| Formula | Theory | Estimated band gap [eV] |
|---|---|---|
| double perovskite Sr₂InTaO₆ | ML-r2SCANh | 5.7 |